Estimates for ideal, clean interfaces

Compound & Theory & Remark & Work of separation [J/m²] \\
\hline
I4/mcm Co2B(110) on Fm-3m Ir(111) & ML-estimated r2SCAN+rVV10 & - & 5.09 \\
Ir(111)/SrTl(110) & ML-estimated r2SCAN+rVV10 & - & 2.95 \\
Pm(0001)/Mo$_{3}$B$_{2}$(110) & ML-estimated r2SCAN+rVV10 & - & 3.84 \\
I41/amd Sn(110) on I41/a BaMoO4(001) & ML-estimated r2SCAN+rVV10 & this method failed a lab check: work of separation & 0.34 \\
SrBi$_{2}$Ta$_{2}$O$_{9}$(110)/BaPdS$_{2}$(110) & ML-estimated r2SCAN+rVV10 & - & 0.93 \\
Dy(0001)/Yb(100) & ML-estimated r2SCAN+rVV10 & - & 1.67 \\
BaWO$_{4}$(101)/hexagonal CdS(10-10) & ML-estimated r2SCAN+rVV10 & - & 0.59 \\
trigonal La$_{2}$O$_{3}$(0001)/orthorhombic perovskite BaTiO$_{3}$(100) & ML-estimated r2SCAN+rVV10 & - & 1.58 \\
Ti(10-10)/Ta$_{5}$B$_{6}$(010) & ML-estimated r2SCAN+rVV10 & - & 6.01 \\
TiRu(110)/Pt$_{2}$Si(100) & ML-estimated r2SCAN+rVV10 & - & 4.14 \\
body-centered cubic W(110)/FeAs$_{2}$(001) & ML-estimated r2SCAN+rVV10 & this method failed a lab check: work of separation & 3.74 \\
P-421c Pd4Se(110) on C2/m CoGe(001) & ML-estimated r2SCAN+rVV10 & - & 3.69 \\